Estimated by a model fitted to DFT

film of fluorite-type PtIn2 (111) on hexagonal Hf2S (10-10) | ML-r2SCAN+rVV10 | work of separation 1.73 J/m²
film of cubic HfN (100) on thortveitite-type In2Si2O7 (010) | ML-r2SCAN+rVV10 (remark: this method failed a lab check: work of separation) | work of separation 2.81 J/m²
interface between Tl (0001) and Ti-terminated Ti2SC (0001) | ML-r2SCAN+rVV10 (remark: this method has passed no lab check, and failed one on pairs that react) | work of separation 2.3 J/m²
film of fcc Rh (111) on cubic RuSi (100) | ML-r2SCAN+rVV10 (remark: this method failed a lab check: work of separation) | work of separation 4.49 J/m²
P21/m ZrTe3(001) on R-3m Ba3V2O8(0001) | ML-r2SCAN+rVV10 (remark: this method failed a lab check: work of separation) | work of separation 0.28 J/m²
Pm-3m ErMg(100) on Im-3m K(110) | ML-r2SCAN+rVV10 | work of separation 0.72 J/m²
film of orthorhombic Cu3Sn (100) on orthorhombic NbB (111) | ML-r2SCAN+rVV10 | work of separation 3.21 J/m²
P42/mnm IrO2(100) on Pna21 BeSiN2(010) | ML-r2SCAN+rVV10 (remark: this method failed a lab check: work of separation) | work of separation 2.05 J/m²